Al1 In1 Li1 N4 Sb1 [Pc, monoclinic] was studied in ML-r2SCAN+rVV10 (remark: without LO-TO splitting), where its highest phonon wavenumber at q = 0 (without LO–TO splitting) equals 760 cm-1.
B2 C2 Mg1 [Cmce, orthorhombic] was studied in ML-r2SCAN (remark: without LO-TO splitting), where its highest phonon wavenumber at q = 0 (without LO–TO splitting) equals 1251 cm-1.
Within ML-r2SCANh, Ba2 Ce1 O6 Th1 [P2₁/c, monoclinic] (remark: without LO-TO splitting) is found to have a highest phonon wavenumber at q = 0 (without LO–TO splitting) of 676 cm-1.
Within ML-r2SCAN, Ge2 Na1 Ni2 O11 Tl2 [Fd3̄m, cubic] (remark: without LO-TO splitting) is found to have a highest phonon wavenumber at q = 0 (without LO–TO splitting) of 715 cm-1.
Ge1 O10 Sr1 Ti1 V2 [P3̄, trigonal] was studied in ML-r2SCAN (remark: without LO-TO splitting), where its highest phonon wavenumber at q = 0 (without LO–TO splitting) equals 964 cm-1.
Al4 Ni2 O1 Se7 [P3m1, trigonal] was studied in ML-r2SCAN (remark: without LO-TO splitting), where its highest phonon wavenumber at q = 0 (without LO–TO splitting) equals 660 cm-1.
Within ML-r2SCAN+U, HfMn7Nb8Cr16O48 [P21/m] (remark: without LO-TO splitting) is found to have a highest phonon wavenumber at q = 0 (without LO–TO splitting) of 760 cm-1.
Within ML-r2SCAN, Na2 O7 P2 [C2/c, monoclinic] (remark: without LO-TO splitting) is found to have a highest phonon wavenumber at q = 0 (without LO–TO splitting) of 1289 cm-1.
Au1 C4 Ga3 N2 Na2 O18 [R3̄, rhombohedral] was studied in ML-r2SCAN (remark: without LO-TO splitting), where its highest phonon wavenumber at q = 0 (without LO–TO splitting) equals 1664 cm-1.
C₁₈H₂₀RhBr₄O₆ [P1̄, triclinic] was studied in ML-r2SCAN+rVV10 (remark: without LO-TO splitting), where its highest phonon wavenumber at q = 0 (without LO–TO splitting) equals 3333 cm-1.
B2 Cu2 S1 Te3 [Pmn2₁, orthorhombic] was studied in ML-HSEsol (remark: without LO-TO splitting), where its highest phonon wavenumber at q = 0 (without LO–TO splitting) equals 644 cm-1.
Within ML-r2SCAN+rVV10, Ba2 In2 Te9 Ti1 [Cm, monoclinic] (remark: without LO-TO splitting) is found to have a highest phonon wavenumber at q = 0 (without LO–TO splitting) of 242 cm-1.
Within ML-r2SCAN+rVV10, Mg2Ga2SeS4 [P-3m1] (remark: without LO-TO splitting) is found to have a highest phonon wavenumber at q = 0 (without LO–TO splitting) of 452 cm-1.
Within ML-HSE06, O8 Se1 Ti3 [P2/c, monoclinic] (remark: without LO-TO splitting) is found to have a highest phonon wavenumber at q = 0 (without LO–TO splitting) of 892 cm-1.
Within ML-r2SCAN+rVV10, Ge1 I3 K1 [Pnma, orthorhombic] (remark: without LO-TO splitting) is found to have a highest phonon wavenumber at q = 0 (without LO–TO splitting) of 165 cm-1.
B18 Li1 N18 [C2/m, monoclinic] was studied in ML-r2SCAN (remark: without LO-TO splitting), where its highest phonon wavenumber at q = 0 (without LO–TO splitting) equals 1410 cm-1.
Within ML-r2SCAN, F6 Ga1 K1 Na1 Tl1 [P4₂/mmc, tetragonal] (remark: without LO-TO splitting) is found to have a highest phonon wavenumber at q = 0 (without LO–TO splitting) of 544 cm-1.
O7 V2 Zn2 [C2/m, monoclinic] was studied in ML-PBE0 (remark: without LO-TO splitting), where its highest phonon wavenumber at q = 0 (without LO–TO splitting) equals 983 cm-1.
Fe2Ga2O7 [P-3] was studied in ML-PBEsol+U (remark: without LO-TO splitting), where its highest phonon wavenumber at q = 0 (without LO–TO splitting) equals 744 cm-1.
Ca3Te2S [P-1] was studied in ML-r2SCAN+rVV10 (remark: without LO-TO splitting), where its highest phonon wavenumber at q = 0 (without LO–TO splitting) equals 259 cm-1.
F1 O4 Sm3 [R3̄m, rhombohedral] was studied in ML-r2SCAN (remark: without LO-TO splitting), where its highest phonon wavenumber at q = 0 (without LO–TO splitting) equals 556 cm-1.
Within ML-r2SCAN+U, C6H4BO2Br [Cmce] (remark: without LO-TO splitting) is found to have a highest phonon wavenumber at q = 0 (without LO–TO splitting) of 3098 cm-1.
Within ML-r2SCAN, Al9 C6 In3 Sb4 [P1̄, triclinic] (remark: without LO-TO splitting) is found to have a highest phonon wavenumber at q = 0 (without LO–TO splitting) of 877 cm-1.
In1 Ir2 Sb1 Ta2 [I4̄2d, tetragonal] was studied in ML-r2SCAN (remark: without LO-TO splitting), where its highest phonon wavenumber at q = 0 (without LO–TO splitting) equals 216 cm-1.